P4/nmm Bi<sub>2</sub>OS<sub>2</sub>(001)/I4/mmm Sr<sub>3</sub>Ti<sub>2</sub>O<sub>7</sub>(001) by ML-r²SCAN+rVV10 (remark: this method failed a lab check) => work of separation (WoS) 0.6 J m-2
hexagonal Ba2 Cu3 Ga10 Rh1 [No. 174] by ML-r2SCAN meta-GGA => compression modulus 70 GPa
monoclinic K2 Mn1 Na1 O4 [No. 11] by ML-r²SCAN+U, with HSE06's ε∞ => static k value 8
orthorhombic Ca1 Cu3 O4 [No. 25] by ML-r²SCAN+U => ΔH<sub>f</sub> -1.4 eV per atom
TlSnF6 [R-3] by ML-r2SCAN meta-GGA => shear elastic modulus 11 GPa
SrYPt4Al2 [P-6m2], Sr and Y on each other's sites, charge: 0 by ML-r2SCAN meta-GGA => energy required to interchange two atoms on nearby lattice sites 0.4 eV
triclinic C<sub>34</sub>H<sub>30</sub>N<sub>4</sub>O<sub>12</sub>(01-1) [No. 2], from the bulk band edges by ML-HSE06 hybrid DFT => E<sub>vac</sub> − E<sub>VBM</sub> 6.1 eV
Ibam Ba<sub>2</sub>ZnBi<sub>2</sub>(010) on a P2<sub>1</sub>/m TiS<sub>3</sub>(001) substrate by ML-r²SCAN+rVV10 with HSE06 band edges => valence band offset ΔE<sub>v</sub> (positive if lower in TiS<sub>3</sub>) 1.0 eV
non-crystalline Al<sub>0.36</sub>Si<sub>0.3</sub>Ta<sub>0.27</sub>Y<sub>0.07</sub>O<sub>x</sub> by ML-HSE06 hybrid DFT (remark: a learned potential made the glass) => estimated E<sub>g</sub> including tail states 5.1 eV
Fe(110)/MgO(001) by ML-r²SCAN+rVV10 (remark: this method failed a lab check) => interfacial cleavage energy 1.0 J m-2
amorphous Si58La42 oxide by ML-r²SCAN+rVV10 (remark: a learned potential made the glass) => ρ 4.3 g cm⁻³
InSb2Te [P4/mmm] by ML-r²SCAN+rVV10 => ΔH<sub>f</sub> -0.1 eV per atom
orthorhombic Ag1 Pt1 Ti3 [No. 57] by ML-r2SCAN meta-GGA => ω<sub>p</sub> 2.5 eV
interface of Zn<sub>0.875</sub>Hg<sub>0.125</sub>Te with Hg<sub>0.25</sub>Zn<sub>0.75</sub>Se<sub>0.1875</sub>Te<sub>0.8125</sub> grown on GaSb(001) by ML-HSE06+SOC (remark: this method failed a lab check) => conduction band offset ΔE<sub>c</sub> (positive if lower in Hg<sub>0.125</sub>Zn<sub>0.875</sub>Te) -0.5 eV
tetragonal Ir4 Sr3 Y1 [No. 123] by ML-r2SCAN meta-GGA => ω<sub>p</sub> 5.5 eV
rhombohedral Ba1 Np2 Rb3 S6 [No. 166] by ML-HSE06 hybrid DFT => estimated band gap 0.8 eV
tetragonal Al1 Ge1 Ta4 [No. 124] by ML-r2SCAN meta-GGA => estimated band gap 0.0 eV
orthorhombic Co2 O10 P2 Zn1 [No. 43] by ML-HSE06 hybrid DFT => estimated band gap 1.5 eV
tetragonal S2 Si1 [No. 122], point defect N<sub>S</sub> by ML-r²SCAN with HSE06 band edges (remark: further charges may be stable) => (0/-1) level relative to the valence band maximum 1.1 eV
trigonal Ge1 S2 [No. 152] by ML-r2SCAN meta-GGA => α<sub>V</sub>/3 at 300 K 12 ×10⁻⁶ K⁻¹
hexagonal B1 Fe5 Ge3 [No. 193] by ML-r2SCAN meta-GGA (remark: without LO-TO splitting) => top zone-centre optical mode 635 1/cm
monoclinic Li1 O3 Ta1(010) [No. 14] by ML-r2SCAN meta-GGA => surface energy γ 0.9 J m-2
non-crystalline La<sub>0.59</sub>Zr<sub>0.41</sub>O<sub>x</sub> by ML-r²SCAN with HSE06's shift (remark: a learned potential made the glass; this method failed a lab check) => estimated band gap energy by the Tauc method 5.2 eV
Pr3YLu6Au2O18 [P-1], interstitial Au, in the growth that favours it most by ML-r²SCAN with HSE06 band edges (remark: further charges may be stable) => formation energy with the Fermi level at midgap 3.7 eV